Estimates from a network trained on simulations (not first-principles results)

orthorhombic RbLiCe$_{2}$S$_{4}$ (space group Cmcm, No. 63) | ML-r2SCAN+SOC | E$_{g}$ (r2SCAN+SOC): 0.53 eV
trigonal Cu$_{3}$La$_{2}$Ti$_{2}$Nb$_{2}$O$_{15}$ (space group P$\bar{3}$m1, No. 164) | ML-r2SCAN+SOC | E$_{g}$ (r2SCAN+SOC): 0.90 eV
monoclinic K$_{3}$BaAg$_{7}$S$_{6}$ (space group C2/m, No. 12) | ML-r2SCAN+SOC | E$_{g}$ (r2SCAN+SOC): 0.76 eV
orthorhombic CuGaON (space group Pca2$_{1}$, No. 29) | ML-r2SCAN+SOC | E$_{g}$ (r2SCAN+SOC): 0.48 eV
palmierite-type potassium strontium sulfate | ML-r2SCAN+SOC | E$_{g}$ (r2SCAN+SOC): 6.79 eV
triclinic C$_{13}$H$_{11}$TaSe$_{5}$ (space group P$\bar{1}$, No. 2) | ML-r2SCAN+SOC | E$_{g}$ (r2SCAN+SOC): 1.08 eV
triclinic LiSb$_{2}$S$_{4}$ (space group P$\bar{1}$, No. 2) | ML-r2SCAN+SOC | E$_{g}$ (r2SCAN+SOC): 1.22 eV
Ba2Bi6O11 (space group P-1) | ML-r2SCAN+SOC | E$_{g}$ (r2SCAN+SOC): 2.61 eV
orthorhombic (VH$_{4}$)$_{2}$AsO$_{3}$F (space group Pna2$_{1}$, No. 33) | ML-r2SCAN+SOC | E$_{g}$ (r2SCAN+SOC): 1.69 eV
Mo2OS3 (space group P-6m2) | ML-r2SCAN+SOC | E$_{g}$ (r2SCAN+SOC): 0.65 eV
orthorhombic RbScH$_{2}$ (space group Cmcm, No. 63) | ML-r2SCAN+SOC | E$_{g}$ (r2SCAN+SOC): 0.54 eV
tetragonal Na$_{2}$PdF$_{4}$ (space group P4/ncc, No. 130) | ML-r2SCAN+SOC | E$_{g}$ (r2SCAN+SOC): 1.84 eV
trigonal AlIn$_{2}$GaTe$_{2}$O$_{12}$ (space group P312, No. 149) | ML-r2SCAN+SOC | E$_{g}$ (r2SCAN+SOC): 2.46 eV
orthorhombic Ra$_{3}$Sc$_{2}$S$_{5}$F$_{2}$ (space group Fddd, No. 70) | ML-r2SCAN+SOC | E$_{g}$ (r2SCAN+SOC): 2.19 eV
triclinic B$_{32}$H$_{32}$N$_{2}$O$_{2}$ (space group P$\bar{1}$, No. 2) | ML-r2SCAN+SOC | E$_{g}$ (r2SCAN+SOC): 4.59 eV
Zn3SnS2F6 (space group P-3m1) | ML-r2SCAN+SOC | E$_{g}$ (r2SCAN+SOC): 3.81 eV
trigonal Tl$_{2}$ReO$_{3}$F$_{3}$ (space group P3m1, No. 156) | ML-r2SCAN+SOC | E$_{g}$ (r2SCAN+SOC): 3.21 eV
monoclinic Fr$_{2}$Na$_{2}$CeS$_{4}$ (space group C2/m, No. 12) | ML-r2SCAN+SOC | E$_{g}$ (r2SCAN+SOC): 1.13 eV
hexagonal BaSiTeO$_{6}$ (space group P$\bar{6}$c2, No. 188) | ML-r2SCAN+SOC | E$_{g}$ (r2SCAN+SOC): 4.19 eV
Bi2HgSnO6 (space group P21/c) | ML-r2SCAN+SOC | E$_{g}$ (r2SCAN+SOC): 2.36 eV
trigonal LiHgUCl$_{6}$ (space group P312, No. 149) | ML-r2SCAN+SOC | E$_{g}$ (r2SCAN+SOC): 0.73 eV
tetragonal Lu$_{2}$AgI$_{3}$O$_{11}$ (space group I$\bar{4}$, No. 82) | ML-r2SCAN+SOC | E$_{g}$ (r2SCAN+SOC): 3.03 eV
rhombohedral Ca$_{3}$CdBr$_{8}$ (space group R$\bar{3}$m, No. 166) | ML-r2SCAN+SOC | E$_{g}$ (r2SCAN+SOC): 3.54 eV
orthorhombic InOBr (indium oxide bromide) (space group Pmmn, No. 59) | ML-r2SCAN+SOC | E$_{g}$ (r2SCAN+SOC): 2.63 eV
AgCSO3F3 (space group R-3) | ML-r2SCAN+SOC | E$_{g}$ (r2SCAN+SOC): 3.31 eV
LiIn3O4Br2 (space group Amm2) | ML-r2SCAN+SOC | E$_{g}$ (r2SCAN+SOC): 2.13 eV
triclinic C$_{14}$H$_{10}$F$_{3}$GdO (space group P$\bar{1}$, No. 2) | ML-r2SCAN+SOC | E$_{g}$ (r2SCAN+SOC): 2.99 eV
Cs3TiTe6H6Pt3Au2 (space group P3m1) | ML-r2SCAN+SOC | E$_{g}$ (r2SCAN+SOC): 0.32 eV
tetragonal Sr$_{5}$P$_{2}$O$_{2}$ (space group P4/mmm, No. 123) | ML-r2SCAN+SOC | E$_{g}$ (r2SCAN+SOC): 1.27 eV
triclinic SrB$_{2}$O$_{3}$(OH)$_{2}$ (space group P$\bar{1}$, No. 2) | ML-r2SCAN+SOC | E$_{g}$ (r2SCAN+SOC): 6.05 eV
monoclinic C$_{8}$H$_{18}$Cu$_{2}$I$_{2}$N$_{2}$ (space group P2$_{1}$/c, No. 14) | ML-r2SCAN+SOC | E$_{g}$ (r2SCAN+SOC): 2.97 eV
K2AlCoS4 (space group I41/amd) | ML-r2SCAN+SOC | E$_{g}$ (r2SCAN+SOC): 0.80 eV